Machine-learning estimates, not calculations

## monoclinic HfO2 (space group P21/c), vacancy of O next to interstitial N
ML-HSE results
binding energy of the complex ((Va_O-N_i)^{-} from Va_O^{2+} + N_i^{3-}, energy cost of separating the pair): 3.81 eV